Estimated by a model fitted to DFT

quartz-type GeO2, Ti on the Ge sublattice next to Mg occupying one Ge site
functional: ML-predicted HSE06
remark: shallow levels aren't counted
transition level above valence band (0/-1): 2.65 eV

ZrSiO4 (space group I41/amd), Y at a Zr site next to a Zn_Si substitution
functional: ML-predicted HSE06
pair binding energy at total charge -3: -0.68 eV

germanium, substitutional Re on the Ge site and an interstitial O atom side by side
functional: estimated HSE06
remark: shallow levels aren't counted
ε(+3/+2) measured down from the conduction band edge: 0.63 eV

cubic ZnSe, Be-on-Zn substitution directly beside the Cl interstitial
functional: ML-HSE06
energy released by the reaction Be_Zn(0) + Cl_i(+1) → Be_Zn–Cl_i(+1): 0.41 eV

wurtzite ZnO, nearest-neighbor pair of a zirconium atom occupying a zinc site and zirconium in place of one zinc atom
functional: ML-estimated HSE06
binding energy when E_F lies at the conduction band's bottom: -0.75 eV

monoclinic ZrO2, W on Zr's site next to interstitial Co
functional: estimated HSE06
binding energy with pair and constituents neutral: 0.47 eV

HfO2 (space group Pca21), S_O-Co_i complex
functional: ML-estimated HSE06
binding energy associated with S_O(0) + Co_i(+3) → S_O–Co_i(+3): 0.7 eV

beta-Ga2O3, tungsten replacing a gallium atom beside substitutional silicon on the oxygen sublattice
functional: ML-predicted HSE06
binding energy of the complex formed via Si_O(-1) + W_Ga(0) → Si_O–W_Ga(-1): 1.7 eV

BAs (space group F-43m), Ta on B moving with a neighbouring V_B in the +2 charge state, zinc-blende
functional: ML-estimated r2SCAN
migration barrier: 3.85 eV

4H-SiC (space group P63mc), Ti atom occupying a C site beside Ga at a C site
functional: ML-estimated HSE06
binding energy (positive if they attract) (Fermi level at the conduction band's bottom): 0.07 eV

hexagonal La2O3 (space group P-3m1), C-on-La substitution adjacent to Mn at an interstitial site
functional: estimated HSE06
remark: shallow levels aren't counted
0/-2 level relative to the VBM: 3.76 eV

wurtzite GaN (space group P63mc), Al substituting for Ga adjacent to Re substituting for Ga
functional: ML-HSE06
remark: shallow levels aren't counted
transition level above valence band (0/-1): 3 eV

wurtzite AlN, Na-on-Al substitution and a single Zn atom replacing Al on neighbouring sites
functional: ML-predicted HSE06
remark: shallow levels aren't counted
location of ε(-2/-3) above the valence band edge: 2.64 eV

α-Al2O3, Na_Al-Y_Al complex
functional: ML-HSE06
binding energy associated with Na_Al(-2) + Y_Al(0) → Na_Al–Y_Al(-2): 0.17 eV

α-quartz SiO2, nearest-neighbour configuration of the Cu_i defect and an interstitial Cu atom
functional: estimated HSE06
stabilization energy of the pair in Cu_i(+1) + Cu_i(+2) → Cu_i–Cu_i(+3): -1.39 eV

HfZrO4 (space group Pc), B on Hf's site next to Si on Zr's site, an ordered alloy
functional: ML-predicted HSE06
binding energy, neutral complex from neutral partners: 0.86 eV